Surrogate-model predictions

## P4/mmm MnIr(110) on Fm-3m Ar(111)
ML-estimated r2SCAN+rVV10 results
remark: this method failed a lab check: work of separation
work of separation: 0.24 J/m²